Estimates from a network trained on simulations for materials that may not exist (not first-principles results):

compound	space group	method	widest phonon gap [cm-1]
Rb2NaLaF6	Fm-3m	ML-r2SCAN+U	95
ScSb3O9	Cc	ML-DFT (r2SCAN)	36
Ag3AsO4	C2/c	ML-DFT (r2SCAN)	245
Cs2AgCoF6 (cesium silver cobalt fluoride)	Fm-3m	ML-r2SCAN+U	60
Sc2As3RhO12	C2/c	ML-DFT (r2SCAN)	158
Ag3Hg2In3Te8	P-4	ML-r2SCAN+rVV10	10
MnTcF6	P-1	ML-r2SCAN+U	82
Ba2ZnSi2Te3Se	Imm2	ML-DFT (r2SCAN)	115
CuMg2InSe4 (copper magnesium indium selenide)	Cm	ML-r2SCAN+rVV10	27
Ba2CuTeO6	I4/m	ML-DFT (r2SCAN)	59
TlBi3S5 (thallium bismuth sulfide)	C2/m	ML-DFT (r2SCAN)	4
Y2TeO6	P321	ML-DFT (r2SCAN)	40
Y2V2O7 (yttrium vanadium oxide)	P-1	ML-r2SCAN+U	38
SrV10O15 (strontium vanadium oxide)	Cmce	ML-r2SCAN+U	4
K9Np3Sn6BiSe19	C2/m	ML-r2SCAN+rVV10	1
LiInGeSe4	I-4	ML-DFT (r2SCAN)	60
Cr6Ni3As9F37	C2/m	ML-r2SCAN+U+rVV10	27
Sc5As3	Cmcm	ML-DFT (r2SCAN)	1
Cs6W2O9 (cesium tungsten oxide)	Fm-3m	ML-DFT (r2SCAN)	359
spinel Er2CdS4	-	ML-r2SCAN+rVV10	22
BH4MgN3	P21/c	ML-r2SCAN+rVV10	1651
HgBr2	P21/c	ML-r2SCAN+rVV10	39
NaRh(CO3)2	R-3	ML-r2SCAN+rVV10	314
TlSe5 (thallium selenide)	Cmcm	ML-r2SCAN+rVV10	38